# Output of a DFT surrogate for known or invented materials (not first-principles results)

ML-r2SCAN+U+rVV10 predicts that Na2CdMnBr6 (space group P-1) has an electron effective mass of 0.4 m_e. ML-r2SCAN meta-GGA predicts that Ca2PaN3 (space group P4_2/nnm) has an electron effective mass of 0.8 m_e. ML-r2SCAN meta-GGA gives Al3Cd3H5F10 (space group Pccn) an electron effective mass of 0.6 m_e. ML-r2SCAN+rVV10 predicts that Rb2Tl2PbBr6 (space group C2/m) has an electron effective mass of 0.6 m_e. ML-r2SCAN+rVV10 gives C3H15Mo3N3P4 (space group P-1) an electron effective mass of 5 m_e. ML-r2SCAN meta-GGA predicts that Mg2ScPaO6 (space group P4mm) has an electron effective mass of 21 m_e. ML-r2SCAN meta-GGA predicts that ordered AgSn0.5Si0.5S2 (space group Pmn2_1) has an electron effective mass of 0.6 m_e. ML-r2SCAN+rVV10 predicts that Si14H10CdN6O6 (space group Cmcm) has an electron effective mass of 1.4 m_e. ML-r2SCAN+rVV10 predicts that Cs2CdSnCl6 (space group Fm-3m) has an electron effective mass of 0.3 m_e. ML-r2SCAN meta-GGA predicts that Sc3AuSnS7 (space group P6_3) has an electron effective mass of 0.9 m_e. ML-r2SCAN+rVV10 predicts that Mg4InPSe4 (space group Pmc21) has an electron effective mass of 0.24 m_e. ML-r2SCAN+rVV10 predicts that Cu3TaTeS3 (space group R3m) has an electron effective mass of 1.1 m_e. ML-r2SCAN+rVV10 predicts that C8H16F2N4O2 (space group P2_1) has an electron effective mass of 7 m_e. ML-r2SCAN+rVV10 gives C13H14Cl4OS (space group P2_1) an electron effective mass of 6 m_e. ML-r2SCAN+U gives LaTi3O6 (space group C2/c) an electron effective mass of 4 m_e. ML-r2SCAN meta-GGA gives Bi3SbTeSe3S4 (space group Cm) an electron effective mass of 0.26 m_e.